Estimates, from a fitted model

Columns: ML-estimated formation energy [eV/atom]; ML-estimated thermal conductivity [W/(cm K)]; ML-estimated Young's modulus [GPa]
VS₁.₀₃₂₆Se₀.₀₁₀₄: -1.14, 0.077, 184
Cs3Ga2Cl9: -1.89, 0.0064, 13.2
CoGa₂: -0.26, 0.35, 180
Mo₀.₈₃Hf₀.₀₃₃₃La₀.₀₀₁₈C₂: -0.03, 0.35, 419
SrBrO₄ (Pnma, No. 62): -1.13, 0.017, 51
CoTe₁.₀₉₀₄S₀.₇₈₉₆: -0.37, 0.078, 120
Sr₄HfN₄: -1.13, 0.022, 88
CLi₃: -0.08, 0.18, 52